Estimates for ideal, clean interfaces

Fd-3m Bi2Ir2O7(100) on Fd-3m La2Sn2O7(100); surrogate r2SCAN+rVV10 (remark: this method failed a lab check: work of separation); work of separation 3.2 J/m2
interface between Ir (001) and TiAl-terminated antiperovskite-type Ti3AlN (001); surrogate r2SCAN+rVV10 (remark: this method has passed no lab check, and failed one on pairs that react); work of separation 5.6 J/m2
Hf5Si3 (10-11)/SrMg2N2 (0001); surrogate r2SCAN+rVV10 (remark: this method failed a lab check: work of separation); work of separation 2.1 J/m2
BaTe3 (100)/Ga2Te5 (100); surrogate r2SCAN+rVV10; work of separation 0.4 J/m2